# Values estimated by a neural network for real and hypothetical materials (not calculations)

Within ML-r²SCAN, AgLi₂LaAs₂ (P3̄m1, No. 164) is found to have a hole mass parallel to the c-axis of 0.28 m0. CoGaO₃ (Pnma, No. 62) was studied in ML-r²SCAN, where its hole mass parallel to the c-axis equals 7 m0. Rb2AsOF5 (I4mm) was studied in ML-r²SCAN, where its hole mass parallel to the c-axis equals 15 m0. Within ML-r²SCAN, Mg₄OF₆ (P4₂/nmc, No. 137) is found to have a hole mass parallel to the c-axis of 11 m0.